Calculated results with some random noise added

{"compound": "wurtzite gallium nitride", "space_group": "P6₃mc", "system": "(C_N–C_Ga) defect complex", "method": "approximate HSE06 hybrid DFT", "Eb (positive = bound) for neutral defects [eV]": 3.86}
{"compound": "4H-SiC", "space_group": "P63mc", "system": "Al on Si's site next to B on C's site", "method": "approximate HSE06 hybrid DFT", "Eb (positive = bound) for Al_Si′ + B_C′ ⇌ (Al_Si–B_C)′′ [eV]": -0.74}